Within ML-DFT (PBEsol), AlInSr₂O₅ [C2/m] is found to have an incompressibility of 111 GPa.

Within ML-r2SCAN with HSE06 band edges, aluminum on the mercury site (Al_Hg) in Hg₅Zn₂Mg₃O₁₀ [C2/c] (in the growth regime where the defect forms most readily) (remark: further charges may be stable) is found to have a formation energy (EF = Eg/2) of 1.83 eV.

Sn (110) on top of ScVO₄ (101) was studied in ML-r2SCAN+rVV10 with HSE06 band edges (remark: this method failed a lab check), where its electron barrier height equals 0.55 eV.

Within ML-r2SCAN meta-GGA, BaSi₂Ge₂Ru₄Se [I4/mmm] is found to have a ΔEf of -0.65 eV/atom.